Surrogate-model predictions

| Formula | Functional | Remark | Work of separation [J/m²] |
|---|---|---|---|
| Fm-3m LiCl(100) on Fm-3m Ar(100) | estimated r2SCAN+rVV10 | - | 0.14 |
| F-43m ZnS(100)/Fm-3m BaF₂(111) interface | estimated r2SCAN+rVV10 | - | 0.53 |
| Cmc2₁ HfGeTe₄(010)/Cc Cu₂GeSe₃(010) interface | estimated r2SCAN+rVV10 | - | 0.33 |
| Pm-3m ThRh₃(110)/Cmcm YGe(001) interface | estimated r2SCAN+rVV10 | - | 4.02 |
| I4/mcm W₂B(101)/Cmcm ZrGe₂(010) interface | estimated r2SCAN+rVV10 | - | 4.32 |
| I4₁/amd Sn(100)/Pm-3m SrTiO₃(100) interface | estimated r2SCAN+rVV10 | this method failed a lab check: work of separation | 0.64 |
| P6₃/mmc Pr(0001)/C222₁ Y₃TaO₇(110) interface | estimated r2SCAN+rVV10 | this method failed a lab check: work of separation | 1.85 |
| Cmcm InPO₄(011)/Pbcn Rh₂O₃(100) interface | estimated r2SCAN+rVV10 | - | 1.45 |
| P4/mmm CoPt(001)/P4₂/mnm RuO₂(100) interface | estimated r2SCAN+rVV10 | - | 3.11 |
| Fm-3m Pt(100)/P4/nmm BiOI(001) interface | estimated r2SCAN+rVV10 | this method failed a lab check: work of separation | 0.94 |
| Imm2 Cu₂SnTe₃(121)/P-6m2 MoP(0001) interface | estimated r2SCAN+rVV10 | - | 2.84 |
| P6₃mc Ru₇B₃(0001)/Fd-3m LaRh₂(100) interface | estimated r2SCAN+rVV10 | - | 3.69 |
| F-43m SiC(110)/R-3m TlSbTe₂(0001) interface | estimated r2SCAN+rVV10 | - | 0.75 |
| P63/mmc La(0001) on Fm-3m TaC(100) | estimated r2SCAN+rVV10 | - | 2.45 |
| Co(0001) on WSi2(101) (molybdenum disilicide structure) | estimated r2SCAN+rVV10 | this method has passed no lab check, and failed one on pairs that react | 4.21 |
| Pm-3m HoTl(110)/Pm-3m VIr₃(111) interface | estimated r2SCAN+rVV10 | - | 3.55 |
| Pnma ZrPtGe(101)/P6₃/mmc Ho(0001) interface | estimated r2SCAN+rVV10 | - | 3.47 |
| P6₃/mmc K₃P(0001)/Fm-3m Li₂O(111) interface | estimated r2SCAN+rVV10 | - | 0.22 |
| Im-3m V(110)/R-3m PtCoO₂(01-12) interface | estimated r2SCAN+rVV10 | - | 4.57 |
| Fd-3m MgAl₂O₄(100)/Fd-3m Si(110) interface | estimated r2SCAN+rVV10 | - | 2.37 |
| Fm-3m TiC(100)/F-43m ScPtSb(100) interface | estimated r2SCAN+rVV10 | this method failed a lab check: work of separation | 1.63 |
| Fm-3m Ir(110)/P6₃/mmc C(0001) interface | estimated r2SCAN+rVV10 | - | 0.85 |
| P6₄22 TaSi₂(0001)/Pm-3m RuAl(111) interface | estimated r2SCAN+rVV10 | - | 5.26 |
| C2/m CuAl(10-1)/P6/mmm YCu₅(10-10) interface | estimated r2SCAN+rVV10 | - | 3.22 |